Machine-learning estimates, not calculations

| Formula | Space group | Case | Functional | Remark | Result |
|---|---|---|---|---|---|
| rhombohedral LaAlO3 | R-3c | nearest-neighbor pair of an extra, interstitial Cl atom and a C_Al substitution | ML-estimated HSE06 | shallow levels aren't counted | thermodynamic charge transition level (+4/+3) from the valence band 0.26 eV |
| wurtzite AlN | - | complex of P occupying one N site and a single Si atom replacing N at nearest-neighbour separation | surrogate HSE06 | shallow levels aren't counted | position of the +3/+2 level above the VBM 1.15 eV |
| bixbyite In2O3 | - | Ta-on-In substitution next to a vacancy left by a missing In atom | ML-HSE06 | shallow levels aren't counted | transition level for +2/-1 relative to the VBM 1.45 eV |
| tetragonal SrTiO3 | - | extra, interstitial fluorine atom beside substitutional chlorine on the oxygen sublattice | estimated HSE06 | shallow levels aren't counted | ε(+1/0) − E_V 0.64 eV |
| 3C-SiC | - | Ga atom occupying a Si site paired with Ni substituting for C | ML-HSE06 | shallow levels aren't counted | transition level above valence band (+1/0) 1.21 eV |
| monoclinic HfO2 | P21/c | Cd replacing a Hf atom beside an Al_Hf substitution | ML-estimated HSE06 | shallow levels aren't counted | ε(+1/0) − E_V 0.55 eV |
| monoclinic ZrO2 | - | I_O substitutional defect immediately neighbouring one B atom in place of a host Zr atom | surrogate HSE06 | shallow levels aren't counted | ε(0/-2) above the valence band maximum 4.77 eV |
| zinc-blende AlAs | - | Ti substituting for Al adjacent to Ti at a site normally held by Al | ML-predicted HSE06 | shallow levels aren't counted | +2/+1 thermodynamic level (from VBM) 0.61 eV |
| alpha-Al2O3 | - | N at an interstitial site directly beside Fe on the Al sublattice | ML-predicted HSE06 | shallow levels aren't counted | (-2/-3) level measured from the valence band maximum 8.01 eV |
| zircon (ZrSiO$_{4}$) | - | complex formed by a vanadium interstitial and Mo on the Si site | surrogate HSE06 hybrid DFT | shallow levels aren't counted | transition level above valence band (+5/+4) 1.69 eV |
| zinc-blende InP | F-43m | complex of F substituting for P and a vacant P site | ML-estimated HSE06 | shallow levels aren't counted | transition level above valence band (+1/0) 1.11 eV |
| α-quartz SiO2 | - | nearest-neighbor pair of a Li atom at an interstitial site and interstitial C | ML-predicted HSE06 | shallow levels aren't counted | ε(0/-1) referenced to the valence band edge 4.4 eV |
| MgO | Fm-3m | Fe on Mg's site next to Ti on Mg's site | surrogate HSE06 | shallow levels aren't counted | ε(+1/0) − E_V 4.89 eV |
| cubic BN | - | Nb on the B sublattice and substitutional W on the B site side by side | estimated HSE06 | shallow levels aren't counted | 0/-1 thermodynamic level (from VBM) 4.72 eV |
| CaF2 | Fm-3m | one F atom in an interstitial position in the first coordination shell of substitutional Al on the Ca site | ML-HSE06 | shallow levels aren't counted | position of the 0/-2 level above the VBM 9.04 eV |
| SiGe, ordered as zinc blende (the real alloy is random) | - | F interstitial in the first coordination shell of Cu substituting for Ge | estimated HSE06 | shallow levels aren't counted | position of the 0/-2 level above the VBM 0.59 eV |